# Estimates from a network trained on simulations (not first-principles results)

We ran an ML model of a learned potential on amorphous Al0.62Si0.31Sc0.07O1.655 and found that its mass density ρ_m is 2.72 g/cc.